Estimated by a model fitted to DFT

## LaScO₃ (001) (Pnma) covered by NiMnSb (110) (F-43m)
ML-r2SCAN+rVV10 results
remark: this method failed a lab check: work of separation
work of separation: 1.94 J/m²

## Co (0001) (P6₃/mmc) covered by WC (10-11) (P-6m2)
ML-r2SCAN+rVV10 results
work of separation: 4.61 J/m²

## RbLuSe₂ (11-20) (R-3m) covered by Bi₂O₂Te (101) (I4/mmm)
ML-r2SCAN+rVV10 results
work of separation: 0.77 J/m²

## NiS (11-20) (R3m) covered by ZrGe (010) (Pnma)
ML-r2SCAN+rVV10 results
work of separation: 2.41 J/m²

## NdHg (100) (Pm-3m) covered by ScB₁₂ (100) (Fm-3m)
ML-r2SCAN+rVV10 results
work of separation: 3.7 J/m²

## film of Zn (0001) on MgB₂ (10−11) (aluminium diboride type)
ML-r2SCAN+rVV10 results
remark: this method has passed no lab check, and failed one on pairs that react
work of separation: 1.66 J/m²

## I-42d AgInS2(110) on P4/nmm LaOF(100)
ML-r2SCAN+rVV10 results
work of separation: 1.15 J/m²

## Bi₂O₂Te (101) (I4/mmm) covered by Na₂PtO₂ (011) (Immm)
ML-r2SCAN+rVV10 results
work of separation: 0.63 J/m²

## P4/mmm TiAlN2(001) [rock salt (100)] on I41/amd Sn(101)
ML-r2SCAN+rVV10 results
work of separation: 1.44 J/m²

## TaB₂ (10-11) (P6/mmm) covered by LiZn (111) (Fd-3m)
ML-r2SCAN+rVV10 results
work of separation: 1.91 J/m²

## K (100) (Im-3m) covered by Pd₃B (001) (Pnma)
ML-r2SCAN+rVV10 results
work of separation: 1.4 J/m²

## Ta (110) (Im-3m) covered by NbIr (101) (P4/mmm)
ML-r2SCAN+rVV10 results
work of separation: 4.92 J/m²

## Mo(110) on NaCl(001) (rock salt structure)
ML-r2SCAN+rVV10 results
remark: this method failed a lab check: a work of adhesion's change between two substrates
work of separation: 0.46 J/m²

## PtGe (011) (Pnma) covered by Ta (100) (Im-3m)
ML-r2SCAN+rVV10 results
work of separation: 3.82 J/m²

## P-3m1 SrMg2Sb2(0001) on Pnma SrCaSi(001)
ML-r2SCAN+rVV10 results
work of separation: 1.3 J/m²

## MgB₂ (10-10) (P6/mmm) covered by Mo₂C (101) (Pbcn)
ML-r2SCAN+rVV10 results
work of separation: 5.95 J/m²